Compound	Symmetry	Functional	Onset of direct absorption at 1 per μm [eV]
NaNpO4	Cmmm	ML-r²SCAN shifted to the HSE06 gap	3.03
RbSnSbAsP3	P63mc	ML-r²SCAN+rVV10 shifted to the HSE06 gap	1.57
YHgInTe3	Cmcm	ML-r²SCAN+rVV10 shifted to the HSE06 gap	1.30
BaGa2O4 (barium gallate)	Ama2	ML-r²SCAN shifted to the HSE06 gap	4.87
SrNiP2O7	P21/c	ML-r²SCAN+U shifted to the HSE06 gap	5.60
Rb2PdBr6 (rubidium hexabromopalladate(IV))	Fm-3m	ML-r²SCAN+rVV10 shifted to the HSE06 gap	1.92
CdZn3Se4	C2	ML-r²SCAN+rVV10 shifted to the HSE06 gap	2.18
Li5PdF8	I-4	ML-r²SCAN shifted to the HSE06 gap	3.05
Al3SbP2	I-4m2	ML-r²SCAN+rVV10 shifted to the HSE06 gap	2.59
C5H9N2O4As	P21	ML-r²SCAN+rVV10 shifted to the HSE06 gap	5.07
Ge13H9ClN2O4	P-1	ML-r²SCAN+rVV10 shifted to the HSE06 gap	2.59
BaScAgSe3	Cmcm	ML-r²SCAN+rVV10 shifted to the HSE06 gap	2.12